Output of a DFT surrogate for real and hypothetical materials (not calculations):

[ML-r2SCAN+rVV10] ZnMgGe2S6 (C2/m, no. 12): bulk elastic modulus = 31.9 GPa
[ML-HSE06] amorphous Ge14As32Te54 (remark: a learned potential made the glass): predicted electronic gap not counting tail states = 1.37 eV
[ML-r2SCAN+rVV10] Sc8Ba5SiTe4As4 (P63/mmc, no. 194): bulk elastic modulus = 54 GPa
[ML-HSE06] V2CoF9 (C2, no. 5): predicted energy gap = 2.22 eV